In place of calculations or measurements, all entries below give a machine-learned model's estimate of what the named method would yield. Some random noise has been added.

Our ML-predicted r²SCAN+rVV10 estimate of the film-substrate work of separation (including relaxation, with the impurity remaining on the surface where it is more stable) for Ni (001) bonded to rock salt-structured TiN (001) with Cr at 0.31 monolayer coverage in between (remark: this method has passed no lab check, and failed one on pairs that react) is about 3.9 J/m2.
Turning to an interface holding N impurities at 7.1e14 cm⁻² between Bi (0001) and Ti-terminated aluminium diboride-structured TiB2 (0001) (remark: this method has passed no lab check, and failed one on pairs that react), the ML-predicted r²SCAN+rVV10 impurity-modified work of separation amounts to about 0.9 J/m2.
Applied to the Ta (110)-on-rhombohedral trifluoride-structured AlF3 (10-10) interface carrying 7.5 atoms of Cr per square nanometre (remark: this method failed a lab check: a work of adhesion's change between two substrates), ML-predicted r²SCAN+rVV10 gives the relaxed film-substrate work of separation as 1.3 J/m2.
In this work, the interfacial work of separation for the Ag (001)-on-olivine-structured BeAl2O4 (100) interface carrying an amount of Mn equivalent to 1/4 ML (remark: not checked against measurements) at the ML-predicted r²SCAN level is 1.8 J/m2.
Result for molybdenum disilicide-structured WSi2 (001) covered first with 4.9 atoms of N per square nanometre and then with TiN (001) (remark: this method has passed no lab check, and failed one on pairs that react), ML-predicted r²SCAN+rVV10 level, work of adhesion (energy per area to part the interface into relaxed surfaces, leaving the impurity where the energy is lower): about 2.1 J/m2.
What does ML-predicted r²SCAN+rVV10 give for the relaxed separation work of the Ta (110)/wurtzite-structured GaN (10-10) interface with 2.3 atoms of F per square nanometre (remark: this method failed its lab check)? about 2.6 J/m2.
